Estimated by a model fitted to DFT

Formula, Method, Work of separation [J m-2]
hexagonal VB2 (10-12)/tetragonal Ta2Si (101) interface, ML-predicted r²SCAN+rVV10, 4.52